Task: estimate the ML-RPBE result for the (111) facet of Nb₄CuAl₁₁ (space group #139).
Answer: RPBE adsorption energy of H -0.4 eV

Task: estimate the ML-r²SCAN+rVV10 result for amorphous Ta70Cu30 oxide (remark: a learned potential made the glass).
Answer: E_form -2.7 eV per atom

Task: estimate the ML-r2SCAN meta-GGA result for BaZnOSe (space group #36).
Answer: predicted band-gap energy 2.5 eV

Q: What does ML-r2SCAN meta-GGA give for amorphous Zr75B25 (remark: a learned potential made the glass)?
A: The E_form is -0.1 eV per atom.

Q: What does ML-r²SCAN with HSE06 band edges give for a VRh₃/GaP (110) stack (remark: this method failed a lab check)?
A: The n-SBH is 1.2 eV.

Task: estimate the ML-r²SCAN+rVV10 with HSE06 band edges result for a hexagonal Nd (0001)/monoclinic NdS₂ (100) Schottky contact (remark: this method failed a lab check; 4f levels left out).
Answer: n-SBH -0.5 eV

Q: What does ML-r²SCAN with HSE06 band edges give for Ta2AlC on α-Ga2O3(0001) (remark: this method failed a lab check)?
A: The n-SBH is 0.0 eV.

Task: estimate the ML-r2SCAN meta-GGA result for Ag₅NpS₄Br₂ (space group #38).
Answer: valence-band hole effective mass 1.4 m0

Q: What does ML-r2SCAN meta-GGA give for a dilute La solute in Sn (space group I41/amd)?
A: The solution energy E_sol (elemental solute reference) is -1.6 eV.

Task: estimate the ML-r²SCAN+rVV10 result for the (112) facet of LaBi₂ (space group #129).
Answer: workfunction 3.9 eV

Task: estimate the ML-r²SCAN+rVV10 with HSE06 band edges result for the In (101)–SrO-terminated SrTiO₃ (001) interface.
Answer: n-SBH 0.5 eV

Task: estimate the ML-r2SCAN meta-GGA result for the (023) surface of LaMg5Ni (space group Cmcm).
Answer: surface energy σ 0.9 J/m2

Task: estimate the ML-r²SCAN with HSE06 band edges result for Mg substituting for W in W₃Te₂Se₄ (space group #8) (remark: further charges may be stable).
Answer: (+1/0) level relative to the valence band maximum 0.2 eV

Task: estimate the ML-r2SCAN meta-GGA result for HfZr₆Sc₄P₈ (space group #71).
Answer: shear modulus G 76 GPa

Task: estimate the ML-r²SCAN+rVV10 with HSE06 band edges result for rhombohedral RbHoSe₂ (101̄4) with an orthorhombic MoO₃ (100) overlayer (remark: 4f levels left out).
Answer: E_v(film) - E_v(substrate) -2.9 eV

Task: estimate the ML-r2SCAN meta-GGA result for V₃Ni₅Sb₅ (space group #5).
Answer: average electron effective mass 2.0 m0

Q: What does ML-r2SCAN meta-GGA give for NdTa₄Cu₅ (space group #87) (remark: 4f levels left out)?
A: The predicted band-gap energy is 0.0 eV.

Task: estimate the ML-r²SCAN with HSE06 band edges result for Al substituting for Si in Sr₃Ga₃SbSi₂O₁₄ (space group #150) (remark: further charges may be stable).
Answer: (+1/0) level relative to the valence band maximum 0.7 eV

Task: estimate the ML-HSE06 hybrid DFT result for the (101) facet of Bi₂O₂S (space group #139) (from the bulk band edges).
Answer: ionization potential 4.8 eV

Q: What does ML-r²SCAN+rVV10 give for hexagonal Re (0001) on a cubic ScNiSb (100) substrate (remark: this method failed a lab check)?
A: The work of separation per unit area is 3.2 J/m2.

Q: What does ML-r²SCAN+rVV10 with HSE06 band edges give for Ca on the Mg site in Ca₃MgS₄ (space group #123) (in the growth environment that most promotes this defect) (remark: further charges may be stable)?
A: The formation energy for E_F in the middle of the band gap is -0.1 eV.

Q: What does ML-r2SCAN meta-GGA give for the (201) facet of Zn₂TeF₈ (space group #12)?
A: The surface energy σ is 0.2 J/m2.

Q: What does ML-r2SCAN meta-GGA give for amorphous S75La25 oxide (remark: a learned potential made the glass)?
A: The static relative permittivity is 8.

Q: What does ML-r²SCAN+rVV10 with HSE06 band edges give for Pnma Sb2Se3(100) on P63/mmc MoSe2(0001)?
A: The E_v(film) - E_v(substrate) is -0.1 eV.

Q: What does ML-HSE06 hybrid DFT give for Ba₂ScInSe₅ (space group #2)?
A: The predicted band-gap energy is 2.3 eV.

Task: estimate the ML-r²SCAN+rVV10 result for the (112) facet of RbKSnSe₃ (space group #2) (from the bulk band edges).
Answer: ionization potential 5.2 eV

Q: What does ML-r²SCAN and r²SCAN+rVV10 give for V₂Sn₃Te₁₅At₄Pb₁₂ (space group #157)?
A: The low-frequency dielectric constant is 57.

Task: estimate the ML-r2SCAN meta-GGA result for K₂AcF₅ (space group #62).
Answer: shear modulus G 19 GPa

Q: What does an ML model of the study of a defect (r²SCAN, against HSE06's band edges) give for Cr substituting for Bi in Bi₂₈Mo₂O₄₇ (space group #1) (remark: further charges may be stable)?
A: The defect formation energy (DFE) with E_F at the center of the band gap, under defect-favoring growth conditions is 1.3 eV.

Q: What does ML-r2SCAN meta-GGA give for the (101̄) facet of Sc₃IrPd₃In₂ (space group #5)?
A: The surface energy σ is 1.4 J/m2.

Q: What does ML-r²SCAN with HSE06 band edges give for an O monovacancy in ordered KTa₀.₁₂₅Nb₀.₈₇₅O₃ (space group #44) (in the growth environment that most promotes this defect) (remark: further charges may be stable)?
A: The formation energy for E_F in the middle of the band gap is -2.0 eV.

Task: estimate the ML-r2SCAN meta-GGA result for Ca₂Mn₅Co₄ (space group #69).
Answer: ρ(300 K) 66 μΩ·cm